Rough figures, taken from calculations and perturbed at random

| crystal | symmetry | system | theory | result |
|---|---|---|---|---|
| germanium | - | mobile interstitial P carrying total charge +1 | approximate HSE06 | hopping barrier for long-range diffusion (in all three dimensions) 0.38 eV |
| ZnSe | - | interstitial Co atoms, q = +1, zinc-blende, unpaired electrons: 2 | approximate r2SCAN | long-range migration barrier (in all three dimensions) 0.68 eV |
| ZrO2 | - | interstitial La atom in the +3 charge state, monoclinic | approximate r2SCAN | migration enthalpy (along [1 -1 0]) 1.53 eV |
| Ni | Fm-3m | Ga migration by the vacancy mechanism, fcc, on Ni's site, paired with a vacancy of Ni | approximate r2SCAN | activation energy for migration (in all three dimensions) 1.37 eV |
| InGaZnO4 | - | N in interstitial configuration [+3], ordered crystalline | approximate r2SCAN | migration barrier (along [0 1 0]) 1.06 eV |